Estimates for ideal, clean interfaces

Within estimated r2SCAN+rVV10, TaC (100) deposited on InSb (100) (remark: this method failed a lab check: work of separation) is found to have an ideal work of separation of 1.1 J/m2. Within estimated r2SCAN+rVV10, HfRu (100) deposited on AlSb (110) (remark: this method failed a lab check: work of separation) is found to have an ideal work of separation of 3.4 J/m2. Pm-3m ScPd3(111) on Pnma SrZnO2(001) was studied in estimated r2SCAN+rVV10 (remark: this method failed a lab check: work of separation), where its ideal work of separation equals 1.9 J/m2. Within estimated r2SCAN+rVV10, cubic CdS (110) deposited on ZnIn$_2$Te$_4$ (001) is found to have an ideal work of separation of 0.5 J/m2. Be$_2$C (111) deposited on Sr$_2$PdO$_3$ (001) was studied in estimated r2SCAN+rVV10, where its ideal work of separation equals 1.2 J/m2. Fm-3m Cu(111) on Pnma Ca3SiO(001) was studied in estimated r2SCAN+rVV10 (remark: this method failed a lab check: work of separation), where its ideal work of separation equals 1.4 J/m2. Co$_2$FeAl (111) deposited on WC (10-11) was studied in estimated r2SCAN+rVV10, where its ideal work of separation equals 4.7 J/m2. Fe$_4$N (111) deposited on SnSe (100) [Pnma] was studied in estimated r2SCAN+rVV10 (remark: this method failed a lab check: work of separation), where its ideal work of separation equals 2 J/m2. Within estimated r2SCAN+rVV10, cubic TaN (100) deposited on Ba$_2$Bi$_2$O$_5$ (100) (remark: this method failed a lab check: work of separation) is found to have an ideal work of separation of 1.4 J/m2. NbAs$_2$ (20-1) deposited on Fe$_2$B (101) was studied in estimated r2SCAN+rVV10, where its ideal work of separation equals 2.7 J/m2. ZnTe (111)B deposited on PbSe (111) was studied in estimated r2SCAN+rVV10, where its ideal work of separation equals 0.7 J/m2. Within estimated r2SCAN+rVV10, TiGa$_3$ (112) deposited on LiGa (111) is found to have an ideal work of separation of 1.3 J/m2. Pm-3m TiIr3(100) on P63/mmc Ti(0001) was studied in estimated r2SCAN+rVV10, where its ideal work of separation equals 6.7 J/m2. Within estimated r2SCAN+rVV10, CsAgO (110) deposited on CsF (100) is found to have an ideal work of separation of 0.2 J/m2. Ni$_3$C (01-12) deposited on BaAgP (0001) was studied in estimated r2SCAN+rVV10 (remark: this method failed a lab check: work of separation), where its ideal work of separation equals 1.1 J/m2. BaTiSi$_3$O$_9$ (0001) deposited on CaF$_2$ (111) was studied in estimated r2SCAN+rVV10, where its ideal work of separation equals 1.1 J/m2. P6/mmm ScB2(11-20) on I-4 Zr3Te(110) was studied in estimated r2SCAN+rVV10, where its ideal work of separation equals 4.6 J/m2. Nb (110) deposited on Pd$_3$Sn (100) was studied in estimated r2SCAN+rVV10, where its ideal work of separation equals 4.8 J/m2. Within estimated r2SCAN+rVV10, LaZn (100) deposited on WP$_2$ (021) is found to have an ideal work of separation of 3.2 J/m2. Pm-3m LiTl(110) on P63/mmc InSe(0001) was studied in estimated r2SCAN+rVV10 (remark: this method failed a lab check: work of separation), where its ideal work of separation equals 0.5 J/m2. Within estimated r2SCAN+rVV10, Sr$_2$GeSe$_4$ (010) deposited on ZrS$_3$ (001) is found to have an ideal work of separation of 0.3 J/m2. NiSi (111) deposited on Pd$_2$Si (11-21) was studied in estimated r2SCAN+rVV10, where its ideal work of separation equals 3.2 J/m2. Within estimated r2SCAN+rVV10, YbIn (111) deposited on CaCN$_2$ (01-12) (remark: this method failed a lab check: work of separation) is found to have an ideal work of separation of 0.7 J/m2. Within estimated r2SCAN+rVV10, Ca (111) deposited on Ta$_2$Se$_3$ (10-1) is found to have an ideal work of separation of 1.4 J/m2. Within estimated r2SCAN+rVV10, Ba$_3$SiO$_5$ (112) deposited on BaF$_2$ (110) is found to have an ideal work of separation of 0.8 J/m2. Within estimated r2SCAN+rVV10, Pt$_3$Ge (211) deposited on hexagonal NbN (10-10) is found to have an ideal work of separation of 2 J/m2. ScRh$_3$ (100) deposited on As$_2$Te$_3$ (100) was studied in estimated r2SCAN+rVV10 (remark: this method failed a lab check: work of separation), where its ideal work of separation equals 3.3 J/m2. Within estimated r2SCAN+rVV10, La$_4$Ti$_3$O$_{12}$ (10-14) deposited on CaGe$_2$O$_5$ (10-1) is found to have an ideal work of separation of 1.3 J/m2. CdCl$_2$ (0001) deposited on AlAs (111)B was studied in estimated r2SCAN+rVV10, where its ideal work of separation equals 0.4 J/m2. Within estimated r2SCAN+rVV10, PtSi (011) deposited on CrSb (0001) is found to have an ideal work of separation of 2 J/m2. P63/mmc Cd(10-10) on Pnma NaMgF3(001) was studied in estimated r2SCAN+rVV10 (remark: this method failed a lab check: work of separation), where its ideal work of separation equals 0.3 J/m2. Im-3m Mo(110) on P63/mmc V2AlC(0001) was studied in estimated r2SCAN+rVV10, where its ideal work of separation equals 6.1 J/m2.